Rough figures, taken from calculations and perturbed at random

approximate HSE06 run on 4H-SiC, N at a site normally held by C immediately neighbouring Si on the C sublattice finished: binding energy of the pair in charge state -1 = 0.12 eV
approximate HSE06 run on monoclinic HfO2, Ta on the Hf sublattice in the first coordination shell of N substituting for O finished: neutral-state association energy = 4.02 eV